# Machine-learning estimates for materials that may not exist (not simulated directly)

| Compound | Method | Remark | Valence band offset (first layer relative to the second layer) [eV] |
|---|---|---|---|
| β-In0.25Ga1.75O3/β-Al0.5In0.5GaO3 on β-Al0.75Ga1.25O3(010) | an ML model of a dielectric-dependent hybrid+SOC | this method failed a lab check | -0.26 |
| junction between YSc$_{0.5}$Al$_{0.5}$O$_{3}$ and BaTiO$_{3}$ on YScO$_{3}$(001) | an ML model of a dielectric-dependent hybrid+SOC | this method failed a lab check | -0.37 |
| junction between BaTiO$_{3}$ and Sr$_{0.5}$Ba$_{0.5}$TiO$_{3}$ on La$_{0.5}$Y$_{0.5}$Al$_{0.5}$Sc$_{0.5}$O$_{3}$(001) | an ML model of a dielectric-dependent hybrid+SOC | this method failed a lab check | 0.05 |
| junction between PbSnO$_{3}$ and LaSc$_{0.75}$Al$_{0.25}$O$_{3}$ on SrSn$_{0.5}$Ti$_{0.5}$O$_{3}$(001) | an ML model of a dielectric-dependent hybrid+SOC | this method failed a lab check | 0.52 |
| SrZr0.25Hf0.75O3/SrTiO3 on SrZr0.25Sn0.75O3(001) | an ML model of a dielectric-dependent hybrid+SOC | this method failed a lab check | -0.89 |
| junction between β-AlGaO$_{3}$ and β-Ga$_{1.75}$In$_{0.25}$O$_{3}$ on β-In$_{0.25}$Ga$_{1.75}$O$_{3}$(−201) | an ML model of a dielectric-dependent hybrid+SOC | this method failed a lab check | -0.21 |
| YLuO3/LaScO3 on SrTiO3(001) | an ML model of a dielectric-dependent hybrid+SOC | this method failed a lab check | 0.40 |
| junction between β-Al$_{0.25}$In$_{0.25}$Ga$_{1.5}$O$_{3}$ and β-In$_{0.5}$Al$_{0.5}$GaO$_{3}$ on β-Ga$_{2}$O$_{3}$(−201) | an ML model of a dielectric-dependent hybrid+SOC | this method failed a lab check | -0.29 |